Estimates, from a fitted model

# ML-estimated band gap [eV]; ML-estimated atomic volume [Å³ per atom]; ML-estimated melting point [K]; ML-estimated heat of formation [eV/atom]
K3Fe3Ni2I13: 1.84, 35.4, 715, -0.72
GeS$_{1.4}$Se$_{0.6}$: 2.70, 25.8, 877, -0.43
Li$_2$O$_{0.02}$S$_{0.98}$: 4.34, 15.33, 1615, -1.53
Al$_{0.75}$CuIn$_{0.25}$Se$_2$ (aluminum copper indium selenide): 2.03, 22.3, 1328, -0.71
Na$_2$La$_2$Ir$_3$O$_{10}$ (sodium lanthanum iridium oxide): 0.28, 12.68, 1580, -1.97
C$_8$S$_8$Ti$_3$: 1.64, 18.84, 825, -0.27
Hg$_{0.97}$Zn$_{0.03}$F (mercury zinc fluoride): 2.57, 18.31, 638, -1.31
YCoO$_2$ (yttrium cobalt oxide): 1.92, 13.14, 1979, -2.64
Na$_{0.43}$Li$_{0.57}$PrEuH$_2$O$_2$: 1.35, 13.51, 1375, -2.06
As$_3$PSe$_3$: 1.80, 26.9, 560, -0.10
Cs$_2$WO$_{4.9}$Cl$_{1.1}$: 4.61, 22.0, 891, -1.95
Na$_{0.95}$K$_{0.05}$BeB$_3$O$_6$: 6.44, 10.65, 1119, -2.71
GaSe0.9S0.1: 2.13, 24.0, 1215, -0.89
CaSiCu$_2$Se$_4$: 2.43, 22.4, 1209, -0.85
GaSb$_{0.07}$P$_{0.93}$: 2.04, 20.8, 1517, -0.48
Nd5Gd3O12: 4.98, 15.58, 2394, -3.75